Surrogate-model predictions

- MoS2, Al on interstitial sites in charge state -1, bulk 2H: ML-predicted r2SCAN hopping barrier for long-range diffusion 1.28 eV
- SnO, vacancy-mediated C_O (V_O partner) with charge 0, tetragonal: surrogate r2SCAN long-range migration barrier 1.56 eV